Values estimated by a neural network for known or invented materials (not simulated directly)

[ML-r2SCAN+rVV10] Fm-3m PbS(100) on P42/nmc HfO2(100), fit 2 (remark: this method failed a lab check): ideal work of separation (W_sep) = 0.86 J/m²
[ML-DFT-r2SCAN] amorphous SiO2/HfO2 stack with an oxide layer whose cations are 75% praseodymium and 25% boron (remark: a learned potential made the glass; this method failed a lab check; the HfO2 is largely crystalline): change in threshold voltage = -0.509 V
[ML-r2SCAN+rVV10 with HSE06 band edges] R-3m NaInSe2(10-14) on P3221 SiO2(01-11): valence-band edge of NaInSe2 above that of SiO2 = 2.93 eV
[ML-DFT-HSE06] C6H16AuYF4N4 (space group C2/c, #15): estimated energy band gap = 4.08 eV
[ML-DFT-r2SCAN] GaLiGe5 (space group Cmc2_1, #36), (1 1 0) surface: E_vac − E_VBM = 4.28 eV
[ML-r2SCAN+rVV10] Rh (111)/anti-CdI2-type Ta2C (0001) (remark: this method failed a lab check): separation work = 6.32 J/m²
[ML-DFT-r2SCAN] LiBaSb (space group P4/nmm), Li and Ba on each other's sites, charge: 0: energy cost of swapping two nearby atoms = 2.36 eV
[ML-r2SCAN with HSE06's shift] amorphous Mg32Si32Sn20W16 oxide (remark: a learned potential made the glass; this method failed a lab check): estimated optical gap E_opt from Tauc extrapolation = 4.41 eV
[ML-DFT-r2SCAN] Co3YSi2 (space group Imma, #74): resistivity ρ at 300 K = 15.5 μΩ cm
[an ML model of a learned potential] a-Sc0.51La0.35Ta0.14O1.64: density ρ = 5.47 g/cm^3
[ML-DFT-HSE06] MgAgYF6 (space group P4_2nm, #102), Zr replacing Y (remark: further charges may be stable): acceptor ionization energy (0/-1) = 4.68 eV
[ML-PBE0] La2O3 (lanthanum sesquioxide) (space group P-3m1, #164), Mg replacing La (remark: further charges may be stable): acceptor ionization energy (0/-1) = 1.13 eV